Machine-learning estimates, not calculations

silicon carbide (space group #216), diffusion of silicon-site nitrogen via silicon vacancies, 3C, charge state -2 by ML-predicted DFT-r2SCAN → migration barrier 4.19 eV
monoclinic hafnium oxide, nitrogen-beryllium pair (N_{O}–Be_{i}) by ML-estimated DFT-HSE06 → pairing energy (energy cost of separating the pair) for N_{O}′ + Be_{i}^•• -> (N_{O}-Be_{i})^• 1.26 eV
alpha-alumina (space group #167), tin-aluminum pair (Sn_{Al}–Al_{i}) by ML-estimated DFT-HSE06 → pairing energy (energy cost of separating the pair) for neutral defects 4.31 eV
monoclinic zirconia (space group #14), nickel-oxygen pair (Ni_{i}–O_{i}) by estimated DFT-HSE06 (remark: shallow levels aren't counted) → (-/2-) CTL above the VBM 3.6 eV
carbon (space group #227), migration of the zinc interstitial, diamond-cubic, charge state +2 by ML-predicted DFT-r2SCAN → migration barrier 1.3 eV
silicon, complex of a nickel interstitial and a vanadium interstitial by ML-predicted DFT-HSE06 (remark: shallow levels aren't counted) → (2+/+) CTL above the VBM 0.29 eV